Estimates from a network trained on simulations for possibly hypothetical materials (not first-principles results).

We ran ML-r²SCAN+rVV10 with HSE06 band edges on fcc Pt(111)/tetragonal BaTe₂(101) (remark: this method failed a lab check) and found that its n-type barrier height is 1.07 eV. We ran ML-r²SCAN+rVV10 with HSE06 band edges on fcc Au(111)/rock-salt LuN(100) (remark: this method failed a lab check) and found that its n-type barrier height is 0.24 eV. We ran ML-r²SCAN+rVV10 with HSE06 band edges on tetragonal CrO₂(110)/trigonal Mg₄Ta₂O₉(0001) (remark: this method failed a lab check) and found that its n-type barrier height is 4.81 eV. When hexagonal Ta₃AlC₂(0001)/TiO₂(112) [I4₁/amd] is calculated with ML-r²SCAN+rVV10 with HSE06 band edges (remark: this method failed a lab check), the n-type barrier height is 0.16 eV. We ran ML-r²SCAN+rVV10 with HSE06 band edges on trigonal ZrTe₂(0001)/tetragonal Bi₂O₂Se(112) (remark: this method failed a lab check) and found that its n-type barrier height is 0.44 eV. We ran ML-r²SCAN+rVV10 with HSE06 band edges on α-V₂C(010)/tetragonal AlInP₂(100) [zincblende (110)] (remark: this method failed a lab check) and found that its n-type barrier height is 1.06 eV. We ran ML-r²SCAN+rVV10 with HSE06 band edges on WC-type ZrTe(101̄0)/tetragonal AlInAs₂(001) [zincblende (100)] (remark: this method failed a lab check) and found that its n-type barrier height is 1.21 eV. When α2-Ti₃Al(101̄0)/cubic SrCl₂(111), fit 2 is calculated with ML-r²SCAN+rVV10 with HSE06 band edges (remark: this method failed a lab check), the n-type barrier height is 1.59 eV. When hexagonal Ti₅Si₃(101̄0)/tetragonal BaHfN₂(001) is calculated with ML-r²SCAN+rVV10 with HSE06 band edges (remark: this method failed a lab check), the n-type barrier height is -0.09 eV. When Cu3Au-type PaIr₃(100)/cubic NaF(100) is calculated with ML-r²SCAN+rVV10 with HSE06 band edges (remark: this method failed a lab check), the n-type barrier height is 2.94 eV. When orthorhombic Mo₂C(101)/orthorhombic Ca₂Sn(001) is calculated with ML-r²SCAN+rVV10 with HSE06 band edges (remark: this method failed a lab check), the n-type barrier height is 0.45 eV. When CsCl-type SmRh(111)/trigonal Se(101̄0) is calculated with ML-r²SCAN+rVV10 with HSE06 band edges (remark: this method failed a lab check; 4f levels left out), the n-type barrier height is 0.92 eV.